Surrogate-model predictions for possibly hypothetical materials (not simulated directly)

Crystal, Functional, Remark, Young's modulus [GPa]
MoB metallic glass (atomic ratio Mo:B = 88:12), ML-r2SCAN meta-GGA, a learned potential made the glass; the modulus is about 15% above a fully relaxed glass's, 188
"a-TaSiBH (atomic ratio Ta:Si:B:H = 16:33:26:25, mass density 1.727 g cm⁻³)", ML-r2SCAN+rVV10, a learned potential made the glass, 80
amorphous Al65Zr35 oxide, ML-r2SCAN+rVV10, a learned potential made the glass, 149
a-GeSiSbTe (atomic ratio Ge:Si:Sb:Te = 29:13:35:23), ML-r2SCAN+rVV10, a learned potential made the glass, 37
a-LaSi (atomic ratio La:Si = 43:57), ML-r2SCAN meta-GGA, a learned potential made the glass; the modulus is about 15% above a fully relaxed glass's, 65
a-WSi (atomic ratio W:Si = 49:51), ML-r2SCAN meta-GGA, a learned potential made the glass; the modulus is about 15% above a fully relaxed glass's, 211
"a-Zn–In–Hf–O (27.1 at.% Zn, 12 at.% In, 5.3 at.% Hf and 55.7 at.% O)", ML-r2SCAN+rVV10, a learned potential made the glass, 103
"a-Zn–Ge–W–O (16.2 at.% Zn, 11.9 at.% Ge, 7.9 at.% W and 63.9 at.% O)", ML-r2SCAN+rVV10, a learned potential made the glass, 61
a-Ta2Si3, ML-r2SCAN meta-GGA, a learned potential made the glass; the modulus is about 15% above a fully relaxed glass's, 182
"a-Mg–Ti–W–O (32.3 at.% Mg, 5.5 at.% Ti, 4.7 at.% W and 57.4 at.% O)", ML-r2SCAN+rVV10, a learned potential made the glass, 114
"a-Ge–Ti–Nb–O (23.2 at.% Ge, 5.9 at.% Ti, 3.6 at.% Nb and 67.3 at.% O)", ML-r2SCAN+rVV10, a learned potential made the glass, 51
a-GeSbTeS (atomic ratio Ge:Sb:Te:S = 24:16:32:28), ML-r2SCAN+rVV10, a learned potential made the glass, 21
a-GaGeSe (atomic ratio Ga:Ge:Se = 34:16:50), ML-r2SCAN+rVV10, a learned potential made the glass, 43
"a-P–B–O (21.4 at.% P, 10.1 at.% B and 68.6 at.% O)", ML-r2SCAN+rVV10, a learned potential made the glass, 51
a-SiN1.941 (mass density 2.551 g cm⁻³), ML-r2SCAN+rVV10, a learned potential made the glass, 197
amorphous Sb47S31Te22, ML-r2SCAN+rVV10, a learned potential made the glass, 21
a-GeAsSe (atomic ratio Ge:As:Se = 21:44:35), ML-r2SCAN+rVV10, a learned potential made the glass, 24
"a-Nb–Ge–La–O (17.9 at.% Nb, 10.2 at.% Ge, 2.8 at.% La and 69.2 at.% O)", ML-r2SCAN+rVV10, a learned potential made the glass, 63
a-HfGeTeSe (atomic ratio Hf:Ge:Te:Se = 16:5:8:71), ML-r2SCAN+rVV10, a learned potential made the glass, 22
MoFeCr metallic glass (atomic ratio Mo:Fe:Cr = 88:9:3), ML-r2SCAN meta-GGA, a learned potential made the glass; the modulus is about 15% above a fully relaxed glass's, 162
a-TaMoTe (atomic ratio Ta:Mo:Te = 65:14:21), ML-r2SCAN meta-GGA, a learned potential made the glass; the modulus is about 15% above a fully relaxed glass's, 107
a-GeTeSe (atomic ratio Ge:Te:Se = 45:31:24), ML-r2SCAN+rVV10, a learned potential made the glass, 26
a-CrBN (atomic ratio Cr:B:N = 75:17:8), ML-r2SCAN meta-GGA, a learned potential made the glass; the modulus is about 15% above a fully relaxed glass's, 174
"a-Ge–Ca–O–N (27.3 at.% Ge, 16.1 at.% Ca, 28.3 at.% O and 28.3 at.% N)", ML-r2SCAN+rVV10, a learned potential made the glass, 92